Rough figures, taken from calculations and perturbed at random.

Evaluating the charge-state transition level (−/2−) referenced to the VBM for a Zr–Si defect pair (Zr_Al–Si_Al) in wurtzite AlN (#186) (remark: the host may rearrange around Si_Al–Zr_Al(-1); the host may rearrange around Si_Al–Zr_Al(-2)) with approximate PBE0 gives about 6.03 eV.
The short answer is that the approximate HSE06 charge-state transition level (2+/0) referenced to the VBM for a H–P defect pair (Hᵢ–P_Si) in zircon-type HfSiO₄ is 3.97 eV.
This section concerns Dy₂O₃(110) covered by YAlO₃(001) (remark: 4f levels left out), whose band offset CBM(YAlO₃) − CBM(Dy₂O₃) in approximate r²SCAN+rVV10 with HSE06 band edges is 1.91 eV.
The table lists the approximate HSE06 3D migration energy barrier Em for Mg migration by the interstitial mechanism in Ge (Fd-3m, diamond-cubic, charge +2) as about 1.3 eV.
In the approximate r2SCAN description of the Al(Ag) alloy at 450 K, the ΔG_seg at grain boundaries is -0.23 eV.
The entry for Zn in place of Ge or Si at the interface of Si0.75Ge0.25 on Si(110) (1.19×10¹⁴ per cm²) (remark: the alloy is an ordered stand-in) records the approximate r2SCAN impurity energy at the interface relative to the Si interior as -0.10 eV.
For the charge-state transition level (+/0) referenced to the VBM of Y on Hf's site in monoclinic HfO2 (P21/c) (remark: the host may rearrange around Y_Hf(+1)), approximate PBE0 yields 0.6 eV.
For a system consisting of a bilayer with LaOBr on top of HfS₂, the approximate r²SCAN+rVV10 with HSE06 band edges band offset CBM(LaOBr) − CBM(HfS₂) is about 2.4 eV.
